Surrogate-model predictions

crystal & case & theory & diffusion barrier [eV] \\
\hline
ZrO2 & +1 state of interstitially diffusing Ni, monoclinic & ML-r2SCAN & 2.55 \\